Learned estimates of DFT results for real and hypothetical materials

Calculations on the (110) FeRh3Bi8 surface in Cm with ML-r2SCAN+rVV10 yield a vacuum work function of 4.3 eV.

Calculations on amorphous La23.1Ba12.6Nb4.9O59.4 with ML-r2SCAN+rVV10 (remark: a learned potential made the glass) yield a formation energy per atom (E_form) of -3.4 eV per atom.

Calculations on Sb(0001) on YTaO4(010) (M′-fergusonite structure) with ML-r2SCAN+rVV10 (remark: this method failed a lab check) yield an ideal work of separation of 0.3 J m-2.

With ML-r2SCAN, we obtain for the (110) VTc2Sb surface in Fm-3m a γ_surf of 2.1 J m-2.

With ML-r2SCAN, we obtain for crystalline Zr3W on amorphous ZrO2 (remark: a learned potential made the glass; this method failed a lab check) an EWF of 3.6 eV.

With ML-r2SCAN+rVV10 with HSE06 band edges, we obtain for SrRuO3(010) [Pnma] on a RbH(100) [Fm-3m] substrate (remark: this method failed a lab check) an n-type Schottky barrier of 1.0 eV.

With ML-r2SCAN, we obtain for Sc2V4Si5 in Ibam a predicted energy gap of 0.0 eV.

Calculations on amorphous Si22.2La10.2Mg4O63.6 with ML-r2SCAN (remark: a learned potential made the glass) yield a formation energy per atom (ΔE_f) of -3.2 eV per atom.